Machine-learning estimates, not calculations

* Ca2ZnN2(110) deposited on CaZnF4(101): ML-estimated r2SCAN+rVV10 interfacial work of separation 1.88 J m-2
* NbAu2(11-20) deposited on Bi2GeO5(100): ML-estimated r2SCAN+rVV10 (remark: this method failed a lab check: work of separation) interfacial work of separation 1.76 J m-2
* ZrSi2(010) deposited on MgS(100): ML-estimated r2SCAN+rVV10 (remark: this method failed a lab check: work of separation) interfacial work of separation 1.73 J m-2
* TiB2(10-12) deposited on InP(110): ML-estimated r2SCAN+rVV10 (remark: this method failed a lab check: work of separation) interfacial work of separation 2.19 J m-2
* NdAlO3(10-14) deposited on cubic ZrO2(110): ML-estimated r2SCAN+rVV10 interfacial work of separation 2.05 J m-2
* Cu(111) deposited on K2Pt(111): ML-estimated r2SCAN+rVV10 (remark: this method failed a lab check: work of separation) interfacial work of separation 1.28 J m-2
* Rb2S(110) deposited on BiI3(01-12): ML-estimated r2SCAN+rVV10 interfacial work of separation 0.69 J m-2
* P63/mmc Ti2AlC(0001) on Fm-3m Yb(110): ML-estimated r2SCAN+rVV10 interfacial work of separation 2 J m-2
* Pd3Sn(111) deposited on Mg2Sn(110): ML-estimated r2SCAN+rVV10 (remark: this method failed a lab check: work of separation) interfacial work of separation 1.9 J m-2
* TaN(10-10) (P-6m2) deposited on YCo5(0001): ML-estimated r2SCAN+rVV10 interfacial work of separation 3.06 J m-2
* P-4m2 AlGaAs2(100) [zincblende (110)] on Pnnm InS(100): ML-estimated r2SCAN+rVV10 interfacial work of separation 1.04 J m-2
* La(001) on BaO(001) (rock salt structure): ML-estimated r2SCAN+rVV10 (remark: this method failed a lab check: a work of adhesion's change between two substrates) interfacial work of separation 0.99 J m-2
* Fm-3m Al(110) on Pnma CaTiO3(100): ML-estimated r2SCAN+rVV10 (remark: this method failed a lab check: work of separation) interfacial work of separation 1.55 J m-2
* Pm-3m ScAl3(111) on I4/mcm CuAl2(110): ML-estimated r2SCAN+rVV10 interfacial work of separation 2.36 J m-2
* RuB2(100) deposited on TiO2(100) (P42/mnm): ML-estimated r2SCAN+rVV10 (remark: this method failed a lab check: work of separation) interfacial work of separation 1.39 J m-2
* SrCaSi(001) deposited on MgB9N(0001): ML-estimated r2SCAN+rVV10 interfacial work of separation 1.51 J m-2
* P6/mmm MgB2(10-11) on P63/mmc PtSn(10-11): ML-estimated r2SCAN+rVV10 interfacial work of separation 2.44 J m-2
* NiFe2O4(100) [spinel (110)] deposited on rhombohedral CuAlO2(01-12): ML-estimated r2SCAN+rVV10 interfacial work of separation 1.37 J m-2
* PbS(100) deposited on Te(10-10): ML-estimated r2SCAN+rVV10 interfacial work of separation 0.33 J m-2
* Cd(0001) deposited on NbP(001): ML-estimated r2SCAN+rVV10 interfacial work of separation 2.58 J m-2
* Fd-3m ZrMo2(111) on P63/mmc Ho(0001): ML-estimated r2SCAN+rVV10 interfacial work of separation 3.72 J m-2
* OsP2(101) deposited on CaSe(100): ML-estimated r2SCAN+rVV10 interfacial work of separation 0.78 J m-2
* NiGe(001) deposited on Sn(110): ML-estimated r2SCAN+rVV10 interfacial work of separation 1.67 J m-2
* Cmcm NbB(010) on I4/mcm W5Si3(101): ML-estimated r2SCAN+rVV10 interfacial work of separation 5.23 J m-2
* Ir(111) on TiAl-ended Ti3AlN(111) (antiperovskite structure): ML-estimated r2SCAN+rVV10 (remark: this method has passed no lab check, and failed one on pairs that react) interfacial work of separation 5.98 J m-2
* interface between Pd(111) and AlN(11−20): ML-estimated r2SCAN+rVV10 (remark: this method failed its lab check) interfacial work of separation 2.35 J m-2
* Im-3m Ra(100) on Fm-3m Rb2O(110): ML-estimated r2SCAN+rVV10 (remark: this method failed a lab check: work of separation) interfacial work of separation 0.66 J m-2
* PrPt2(100) deposited on Cu(100): ML-estimated r2SCAN+rVV10 interfacial work of separation 2.95 J m-2
* NiSb(10-10) deposited on HoTl(100): ML-estimated r2SCAN+rVV10 interfacial work of separation 2.59 J m-2
* TaP(001) deposited on AuSn4(001): ML-estimated r2SCAN+rVV10 interfacial work of separation 2.83 J m-2
* ZrSi2(010) deposited on PtP2(100): ML-estimated r2SCAN+rVV10 (remark: this method failed a lab check: work of separation) interfacial work of separation 3.29 J m-2
* Li(100) deposited on Nb2Se(001): ML-estimated r2SCAN+rVV10 interfacial work of separation 1.23 J m-2